Surrogate-model predictions

Compound & System & Theory & Remark & Result \\
\hline
m-hafnium oxide & Na–Sr complex ($\mathrm{Na_{i}}$–$\mathrm{Sr_{Hf}}$) & ML-DFT-HSE06 & shallow levels aren't counted & charge-state transition level (2+/+) referenced to the VBM 0.33 eV \\
theta-alumina & Na–vacancy complex ($\mathrm{Na_{i}}$–$\mathrm{V_{Al}}$) & ML-DFT-HSE06 & - & binding energy of the complex ($\mathrm{V_{Al}}^{×}$ + $\mathrm{Na_{i}}^{•}$ -> ($\mathrm{V_{Al}}$-$\mathrm{Na_{i}}$)$^{•}$, energy released on pairing) 1.11 eV \\
4H-silicon carbide & F–W complex ($\mathrm{F_{i}}$–$\mathrm{W_{C}}$) & ML-estimated DFT-HSE06 & - & binding energy of the complex ($\mathrm{W_{C}}^{•}$ + $\mathrm{F_{i}}$′ -> ($\mathrm{W_{C}}$-$\mathrm{F_{i}}$)$^{×}$, energy released on pairing) 1.26 eV \\